# Predictions of a model fitted to DFT for possibly hypothetical materials

With ML-r2SCAN, we obtain for a-PbHfWLaO$_{x}$ (Pb:Hf:W:La = 42:29:17:12) (remark: a learned potential made the glass) a static dielectric constant of 20.